The following values are all machine-learning estimates of the named functional's results, rather than calculations or measurements. Some random noise has been added.

If you need the pairwise binding energy for a defect pair in Ga2O3 (C2/m) with an extra vanadium atom between lattice sites next to N occupying one O site (remark: all defects neutral), ML-estimated HSE06 gives 3.6 eV.
With the ML-estimated r2SCAN functional, the segregation energy (negative when the best interface site is more stable than a site inside the semiconductor) for NbGe2 on Ge(110) with Se on a host lattice site at the interface (remark: an idealized interface) works out to -2.5 eV.
Within the ML-estimated r2SCAN approximation, the interfacial work of separation (both surfaces relaxed, impurity retained by the one that binds it more strongly) for aluminium diboride-type ScB2(10-11) coated with In(101), with 2.4 atoms of S per square nanometre at the boundary (remark: not checked against measurements) takes the value 0.9 J/m2.
In ML-estimated HSE06, the full dissociation energy (cost of separating the cluster into a vacancy and individual dopants, all neutral) associated with the vacancy-dopant cluster Ga2Mg2V in Ge (Fd-3m) is about 3.7 eV.
